Every entry in this file is a machine-learned estimate of what the listed functional would return, not a calculated or measured result. Some random noise has been added.

The ML-estimated r2SCAN result for the segregation energy (energy change on moving the dopant from inside the semiconductor to its most stable interface site) of an interface between amorphous Nb2O5 and Si(001) containing the Fe interstitial (remark: an idealized interface; a learned potential made the glass) is about -0.8 eV.
When interstitial vanadium where Ru (hcp) meets Si(110) (remark: an idealized interface) is treated with ML-estimated r2SCAN, the dopant segregation energy is about -2.3 eV.
For CuAu(101) on rock salt-type TaC(001) with a sheet density of 3.8e14 P atoms per cm² trapped beneath the film (remark: not checked against measurements), ML-estimated r2SCAN gives the relaxed separation energy per unit area as 1.0 J/m².
The ML-estimated HSE06 result for the trap binding energy (last interstitial only, all species neutral, positive if trapped) of one Pd atom in an interstitial position added to the dopant-decorated vacancy P2V in germanium is 3.6 eV.
Entry for Ge substituting for Si at the interface between Zn and Si(110) (remark: an idealized interface): ML-estimated r2SCAN best-site segregation energy = -0.3 eV.
In the case of the Ba(110)-on-rock salt-type MgO(001) interface carrying 4.7e14 atoms/cm² of Cl (remark: not checked against measurements), the film-substrate work of separation (including relaxation, with the impurity remaining on the surface where it is more stable) from ML-estimated r2SCAN is 0.2 J/m2.
We consider a single H interstitial in the interfacial region of NiSi/Ge(110) (remark: an idealized interface), for which the ML-estimated r2SCAN minimum segregation energy (interface minus semiconductor interior, at the most favourable site) is -0.9 eV.
Property: relaxed work of adhesion; system: a film of Y(0001) on Ta-ended Ta2B(001) (CuAl2 structure) with 9.7 H atoms per square nanometre at the interface (remark: this method has passed no lab check, and failed one on pairs that react); ML-estimated r2SCAN+rVV10 value: 2.63 J/m2.
In the ML-estimated r2SCAN description of the B_Si substitutional defect at the interface of RuZn3 on Si(001) (remark: an idealized interface), the bulk-to-interface transfer energy (dopant energy at the best interface site minus that in the semiconductor) is -1.0 eV.
Next is Au(001) on NiGe(011) (MnP structure) with N at a dose of 3.7e14 cm^-2 where the two meet (remark: this method has passed no lab check, and failed one on pairs that react), where ML-estimated r2SCAN+rVV10 puts the interfacial work of separation at 2.0 J/m2.
The impurity-modified work of separation obtained with ML-estimated r2SCAN for Ir(001) deposited over an amount of C equivalent to 1/3 ML on rutile-type TiO2(100) (remark: not checked against measurements) is 0.1 J/m².
With the ML-estimated r2SCAN functional, the segregation energy (negative when the best interface site is more stable than a site inside the semiconductor) for one Ti atom in an interstitial position at the interface of Si(001) with an overlayer of Mo (bcc) (remark: an idealized interface) works out to -1.9 eV.
What does ML-estimated HSE06 give for the pair stabilization energy (energy saved by combining two neutral defects into a neutral complex) of GaP containing one S atom in place of a host P atom and Co at a site normally held by Ga as nearest neighbours? about 0.38 eV.
For the N_Ge substitutional defect at the interface between MnSi and Ge(001) (remark: an idealized interface), the energy of segregation (dopant at the optimal interface site minus dopant in the semiconductor) at the ML-estimated r2SCAN level of theory is -2.11 eV.
